Estimates for ideal, clean interfaces

[surrogate r²SCAN+rVV10] film of Pt(111) on Zr-ended CaZrO3(010) (remark: this method failed a lab check: a work of adhesion's change between two substrates): work of separation = 1.5 J/m^2
[surrogate r²SCAN+rVV10] rhombohedral Bi(01-15)/MAX-phase Zr2InN(0001) interface: work of separation = 2.4 J/m^2
[surrogate r²SCAN+rVV10] cubic MgTe2(100)/SiO2(100) (I-42d) interface: work of separation = 1.7 J/m^2
[surrogate r²SCAN+rVV10] orthorhombic Cu3Ge(001)/trigonal La2O3(0001) interface (remark: this method failed a lab check: work of separation): work of separation = 0.9 J/m^2
[surrogate r²SCAN+rVV10] Fm-3m Ag(110) on Pnma Co2Si(100): work of separation = 2.4 J/m^2
[surrogate r²SCAN+rVV10] orthorhombic CaTiO3(010)/tetragonal CaMoO4(001) interface: work of separation = 1.4 J/m^2
[surrogate r²SCAN+rVV10] SnSe(010) (Cmcm)/orthorhombic PdP2O6(010) interface: work of separation = 0.5 J/m^2
[surrogate r²SCAN+rVV10] tetragonal Hf2Si(211)/rhombohedral Ti5Al2C3(0001) interface: work of separation = 4 J/m^2